Surrogate-model predictions for known or invented materials (not simulated directly):

[ML-r2SCAN+rVV10] LuLiK₂Cl₆ [Fm-3m] (remark: without LO-TO splitting): top zone-centre optical mode = 333 cm-1
[ML-HSE06 + spin-orbit coupling] Al₀.₀₆₂₅Ga₀.₉₃₇₅As₀.₁₂₅Sb₀.₈₇₅/InAs grown on GaSb(110) (remark: this method failed a lab check): valence-band offset (Al₀.₀₆₂₅Ga₀.₉₃₇₅As₀.₁₂₅Sb₀.₈₇₅ minus InAs) = 0.5 eV
[ML-r²SCAN] BiGaMg₁₄ [Amm2]: formation energy per atom = 0.0 eV per atom
[ML-r²SCAN] Na₂Sb₄O₁₁ [C2/m]: m_h = 6 m₀